Surrogate-model predictions

We ran estimated HSE06 on a Cu atom at an interstitial site beside a Se atom occupying an O site in Hf0.5Zr0.5O2 in hafnia's polar orthorhombic form, with Hf and Zr in alternate (001) planes (remark: shallow levels aren't counted) and found that its transition level above valence band (+2/+1) is 2.23 eV.
We ran ML-estimated HSE06 on the Mo_Ga-Si_Ga pair in zinc-blende GaAs (remark: shallow levels aren't counted) and found that its +2/+1 ionization level above the VBM is 0.48 eV.
We ran estimated HSE06 on a complex of C at an O site and a Cu atom at an interstitial site in orthorhombic Si2N2O (remark: shallow levels aren't counted) and found that its transition level above valence band (-1/-3) is 6.27 eV.
When interstitial Ga next to interstitial Ga in β-Ga2O3 (C2/m) is calculated with estimated HSE06 (remark: shallow levels aren't counted), the +4/+2 level, VBM-referenced is 3.08 eV.
We ran surrogate HSE06 on Ba substituting for Si directly beside a single Sn atom replacing Si in alpha-quartz SiO2 (remark: shallow levels aren't counted) and found that its position of the 0/-1 level above the VBM is 2.86 eV.
We ran ML-HSE06 on F occupying one O site immediately neighbouring an interstitial N atom in ferroelectric orthorhombic HfO2 (remark: shallow levels aren't counted) and found that its +4/+3 ionization level above the VBM is 1.07 eV.
When an extra Co atom between lattice sites as a nearest neighbour of the Sn-on-Zn substitution in wurtzite ZnO (P63mc) is calculated with surrogate HSE06 (remark: shallow levels aren't counted), the transition level above valence band (+3/+1) is 1.79 eV.
When a complex of Y at a La site and Zn at a La site in hexagonal La2O3 is calculated with estimated HSE06 (remark: shallow levels aren't counted), the ε(0/-1) referenced to the valence band edge is 0.88 eV.
When the Cl_O-Mg_Ti pair in antiferrodistortive SrTiO3 is calculated with ML-estimated HSE06 (remark: shallow levels aren't counted), the ε(+1/-1) referenced to the valence band edge is 0.73 eV.
We ran ML-HSE06 on a manganese atom at an interstitial site beside substitutional boron on the germanium sublattice in rutile GeO2 (remark: shallow levels aren't counted) and found that its transition level above valence band (+3/+2) is 0.54 eV.
When Ag on Zr's site next to P on Si's site in ZrSiO4 (I41/amd) is calculated with ML-estimated HSE06 (remark: shallow levels aren't counted), the ε(-2/-4) − E_V is 6.29 eV.
We ran ML-estimated HSE06 on the Fe_Al-C_i complex in α-Al2O3 (remark: shallow levels aren't counted) and found that its location of ε(+4/+3) above the valence band edge is 1.44 eV.